Neural-network predictions for real and hypothetical materials (not first-principles results).

crystal	space group	method	remark	result
MgSnSO6	P321	ML-r²SCAN	-	vibrational contribution to the free energy at 50 K 88.8 meV atom⁻¹
Y3Hf10Nb6Pt2	Amm2	ML-r²SCAN	-	ρλ along the worst axis 30.2 ×10⁻¹⁶ Ω m²
Ca6Sn2Ta	P-62m	ML-r²SCAN	-	interband part of Im ε(ω) at a photon energy of 3 eV 8.9
K2SeBr2F4	P-62m	ML-r²SCAN	-	electron effective mass along the c axis 0.43 mₑ
Rb3MnI6	P2_1/c	ML-r2SCAN+U+rVV10	-	magnetic energy difference ΔE = E_other − EFM (lowest-energy other order) 2 meV per magnetic atom
Na5Sn8Ru12Se16O24	C2/m	ML-r²SCAN	-	small-sphere absorption in water over the 400–700 nm range 8.91 μm²/μm³
amorphous As26Se38Te36	-	ML-r2SCAN+rVV10	a learned potential made the glass	mean coordination 2.3
Na2TlGdF8	P2/m	ML-r²SCAN	-	r2SCAN gap without SOC 3.50 eV